hexagonal Hf$_{5}$Si$_{3}$(10-10) on rhombohedral As(0001) by ML-r2SCAN+rVV10 (remark: this method failed a lab check) -> work of separation 2.63 J/m²
cubic CoSi(100) on hexagonal Cd(0001) by ML-r2SCAN+rVV10 (remark: this method failed a lab check) -> work of separation 1.74 J/m²
face-centered cubic Au(110) on cubic VN(100) by ML-r2SCAN+rVV10 (remark: this method failed a lab check) -> work of separation 1.53 J/m²
face-centered cubic Au(110) on rhombohedral perovskite CsGeI$_{3}$(11-20) by ML-r2SCAN+rVV10 (remark: this method failed a lab check) -> work of separation 0.57 J/m²
body-centered cubic Li(110) on cubic Sc$_{2}$O$_{3}$(100) by ML-r2SCAN+rVV10 (remark: this method failed a lab check) -> work of separation 1.64 J/m²
P63/mmc CrSb(0001) on Fm-3m Ar(111) by ML-r2SCAN+rVV10 (remark: this method failed a lab check) -> work of separation 0.16 J/m²
I-42d ZnCN2(100) on Amm2 BaTiO3(010) by ML-r2SCAN+rVV10 (remark: this method failed a lab check) -> work of separation 1.09 J/m²
cubic Ir(110) on tetragonal Ba$_{2}$PbO$_{4}$(001) by ML-r2SCAN+rVV10 (remark: this method failed a lab check) -> work of separation 1.87 J/m²
Fm-3m KCl(100) on Fm-3m LiH(100) by ML-r2SCAN+rVV10 (remark: this method failed a lab check) -> work of separation 0.21 J/m²
matlockite-type BaHCl(001) on Nowotny–Juza LiZnN(100), fit 2 by ML-r2SCAN+rVV10 (remark: this method failed a lab check) -> work of separation 0.56 J/m²
hexagonal WN(10-10) on orthorhombic perovskite NaMgF$_{3}$(001) by ML-r2SCAN+rVV10 (remark: this method failed a lab check) -> work of separation 0.83 J/m²
Ibam SiS2(010) on Fm-3m NaBr(100) by ML-r2SCAN+rVV10 (remark: this method failed a lab check) -> work of separation 0.16 J/m²
tetragonal Sm$_{2}$O$_{2}$Te(101) on cubic Si(111), fit 3 by ML-r2SCAN+rVV10 (remark: this method failed a lab check) -> work of separation 1.20 J/m²
hexagonal AuSn(10-11) on cubic RbI(100) by ML-r2SCAN+rVV10 (remark: this method failed a lab check) -> work of separation 0.40 J/m²
I-42d CdGeAs2(100) on C2/m Ga2O3(100) by ML-r2SCAN+rVV10 (remark: this method failed a lab check) -> work of separation 0.46 J/m²
Fm-3m LaTe(100) on P63/m Si3N4(11-20) by ML-r2SCAN+rVV10 (remark: this method failed a lab check) -> work of separation 2.20 J/m²
Fm-3m HfO2(111) on F-43m CdSe(110) by ML-r2SCAN+rVV10 (remark: this method failed a lab check) -> work of separation 0.46 J/m²
orthorhombic YGe(111) on tetragonal AgYTe$_{2}$(001) by ML-r2SCAN+rVV10 (remark: this method failed a lab check) -> work of separation 0.95 J/m²
cubic Ag$_{2}$O(110) on rhombohedral Ni$_{3}$C(01-12) by ML-r2SCAN+rVV10 (remark: this method failed a lab check) -> work of separation 2.96 J/m²
cubic TmAu(110) on cubic NaCl(100) by ML-r2SCAN+rVV10 (remark: this method failed a lab check) -> work of separation 0.49 J/m²
hexagonal MoS$_{2}$(0001) on hexagonal WSe$_{2}$(0001), fit 2 by ML-r2SCAN+rVV10 (remark: this method failed a lab check) -> work of separation 0.32 J/m²
F-43m BP(110) on P63/mmc AgAlO2(10-10) by ML-r2SCAN+rVV10 (remark: this method failed a lab check) -> work of separation 1.26 J/m²
body-centered cubic W(110) on orthorhombic Ag$_{2}$GeS$_{3}$(010) by ML-r2SCAN+rVV10 (remark: this method failed a lab check) -> work of separation 2.86 J/m²
P-31m CdAs2O6(10-10) on Fddd TiGe2(111) by ML-r2SCAN+rVV10 (remark: this method failed a lab check) -> work of separation 1.51 J/m²